As2BK3 in C2/c, Si substitutional on B / ML-HSE06 (remark: further charges may be stable) / acceptor ionization energy (0/-1) 1.28 eV
Hg4MgNi in Cmmm / ML-r²SCAN / compression modulus 59 GPa
CaSe in Pnma, (100) surface / ML-r2SCAN+rVV10 / IP 5.07 eV
HfPt3 on an InAlP2(001) substrate / ML-r²SCAN / interface energy per unit area 0.98 J m-2
Ag19Ba8Hf2S26Y3 (0 0 1) surface in P1, from the bulk band edges / ML-HSE06 / IP 5.47 eV
RbDy2CuSe4 in Cmcm / ML-r2SCAN+rVV10 (remark: without LO-TO splitting) / top zone-centre optical mode 212 cm^-1
amorphous Zr13.3Ti9.9Hf6.1Y4.8O65.9 / ML-r2SCAN+rVV10 (remark: a learned potential made the glass) / formation energy per atom (E_form) -3.62 eV atom⁻¹
Ni on a BeTe(110) substrate / ML-r²SCAN / interface energy per unit area 1.28 J m-2
GaP (1 1 0) surface in F-43m / ML-r²SCAN / r2SCAN-calculated hydrogen adsorption energy ΔE_H 0.42 eV
Nb(110) on WO3(010) (monoclinic tungsten trioxide structure) / ML-r2SCAN+rVV10 with HSE06 band edges / Schottky barrier to the conduction band -0.14 eV
amorphous Si65C24N11 at 2.745 g/cm³ / ML-r²SCAN (remark: a learned potential made the glass) / static dielectric constant 16.0
BiCl3 in Pnma, at 300 K / ML-r²SCAN / lattice thermal conductivity κl in the absence of isotopic disorder 0.76 W/m-K